ML-r2SCAN predicts that Th3InC (Cmcm) has an E_form of -0.40 eV atom⁻¹.
ML-r2SCAN+rVV10 predicts that a film of pyrite-type RuTe₂ (111) on cubic ZrB₁₂ (100) (remark: this method failed a lab check) has a work of separation W_sep of 2.10 J m⁻².